Properties predicted by machine learning (not calculations)

Formula; Method; Remark; Result
Sr0.5Ca0.5TiO3/LaAlO3 on La0.5Bi0.5AlO3(001); an ML model of a dielectric-dependent hybrid with spin–orbit coupling; this method failed a lab check; Ev(Sr0.5Ca0.5TiO3) - Ev(LaAlO3) 0.21 eV
KNbO3/BiGa0.25Sc0.75O3 heterostructure, (001) orientation, at the in-plane lattice constant of GdScO3; an ML model of a dielectric-dependent hybrid with spin–orbit coupling; this method failed a lab check; Ev(KNbO3) - Ev(BiGa0.25Sc0.75O3) -0.78 eV